ML-r2SCAN with HSE06 band edges predicts that Ba vacancy in Ba4In2Te2Se5 (P4/mbm) (in the growth that favours it most) (remark: further charges may be stable) has a formation energy with Fermi level in mid gap of 0.54 eV.